Machine-learning estimates, not calculations

According to ML-HSE06, F in an interstitial position complexed with a Zr-on-La substitution in A-La₂O₃ (remark: shallow levels aren't counted) has a donor level (0/+) below Ec of 4.47 eV. At the ML-estimated HSE06 level, an O monovacancy complexed with a Lu-on-Hf substitution in polar orthorhombic HfO₂ [Pca2₁] (remark: shallow levels aren't counted) shows an acceptor level (-/0) below Ec of 1.71 eV. At the ML-estimated HSE06 level, an Al monovacancy complexed with an As-on-N substitution in wurtzite AlN [P6₃mc] (remark: shallow levels aren't counted) shows a triple donor level (2+/3+) below Ec of 4.38 eV. At the ML-predicted HSE06 level, N in an interstitial position complexed with a Ga-on-Si substitution in 4H-SiC (remark: shallow levels aren't counted) shows a double donor level (+/2+) below Ec of 3.03 eV. According to surrogate HSE06, a Sn-on-Zn substitution complexed with a Be-on-Zn substitution in zinc-blende ZnS [F-43m] (remark: shallow levels aren't counted) has a transition level (0/2+) below Ec of 1.46 eV. According to ML-estimated HSE06, a P-on-Zn substitution complexed with a Ge-on-Ga substitution in indium gallium zinc oxide InGaZnO₄ [P2/m] (an ordered alloy) (remark: shallow levels aren't counted) has a transition level (2+/4+) below Ec of 0.99 eV. According to ML-HSE06, Li on Ga's site next to Sr on Ga's site in β-Ga2O3 [C2/m] (remark: shallow levels aren't counted) has an acceptor level (-/0) below Ec of 2.58 eV. According to ML-predicted HSE06, a K-on-Ti substitution complexed with a C-on-O substitution in rutile TiO₂ [P4₂/mnm] (remark: shallow levels aren't counted) has a transition level (5-/3-) below Ec of 0.19 eV. According to surrogate HSE06, Li on Zr's site next to interstitial Cr in HfZrO4 [Pc] (an ordered alloy) (remark: shallow levels aren't counted) has a transition level (+/3+) below Ec of 4.27 eV. At the estimated HSE06 level, F in an interstitial position complexed with a C-on-Ga substitution in wurtzite GaN [P6₃mc] (remark: shallow levels aren't counted) shows a donor level (0/+) below Ec of 2.27 eV. At the ML-HSE06 level, Fe in an interstitial position complexed with a B-on-Y substitution in cubic Y₂O₃ [Ia-3] (remark: shallow levels aren't counted) shows a double donor level (+/2+) below Ec of 3.16 eV. At the ML-predicted HSE06 level, C in an interstitial position complexed with a Sn-on-Zn substitution in wurtzite ZnO [P6₃mc] (remark: shallow levels aren't counted) shows a transition level (3+/4+) below Ec of 2.34 eV. At the ML-predicted HSE06 level, Zr on Si's site next to interstitial H in zinc-blende SiGe [F-43m] (an ordered alloy) (remark: shallow levels aren't counted) shows a transition level (-/+) below Ec of 0.59 eV. At the ML-estimated HSE06 level, substitutional Pt complexed with substitutional B in Ge-I (remark: shallow levels aren't counted) shows a double acceptor level (2-/-) below Ec of 0.03 eV. According to surrogate HSE06, a W-on-Hf substitution complexed with a C-on-Hf substitution in zircon-type HfSiO₄ (remark: shallow levels aren't counted) has a double donor level (+/2+) below Ec of 4.18 eV. At the surrogate HSE06 level, an Y-on-Si substitution complexed with a Se-on-O substitution in α-quartz SiO₂ (remark: shallow levels aren't counted) shows a triple donor level (2+/3+) below Ec of 6.9 eV. According to ML-HSE06, Co in an interstitial position complexed with a Te-on-O substitution in θ-Al₂O₃ [C2/m] (remark: shallow levels aren't counted) has a triple donor level (2+/3+) below Ec of 5.67 eV. At the estimated HSE06 level, Na in an interstitial position complexed with a Nb-on-Ga substitution in cubic GaP (remark: shallow levels aren't counted) shows a triple donor level (2+/3+) below Ec of 2.05 eV. At the ML-estimated HSE06 level, In on Sc's site next to Li on Sc's site in cubic Sc2O3 [Ia-3] (remark: shallow levels aren't counted) shows a donor level (0/+) below Ec of 4.99 eV. At the ML-estimated HSE06 level, a W-on-Zr substitution complexed with a C-on-O substitution in monoclinic ZrO₂ (remark: shallow levels aren't counted) shows a transition level (0/4+) below Ec of 2.83 eV. At the ML-predicted HSE06 level, Cr in an interstitial position complexed with an As-on-In substitution in zinc-blende InP (remark: shallow levels aren't counted) shows a donor level (0/+) below Ec of 0.29 eV. According to surrogate HSE06, Co in an interstitial position complexed with a C-on-O substitution in bixbyite In₂O₃ (remark: shallow levels aren't counted) has a transition level (3+/5+) below Ec of 1.04 eV. According to ML-estimated HSE06, Cr in an interstitial position complexed with a W-on-Mo substitution in 2H-MoS₂ (remark: shallow levels aren't counted) has a donor level (0/+) below Ec of 0.14 eV. At the ML-predicted HSE06 level, a W-on-Ga substitution complexed with an As-on-Sb substitution in zinc-blende GaSb (remark: shallow levels aren't counted) shows an acceptor level (-/0) below Ec of 0.1 eV.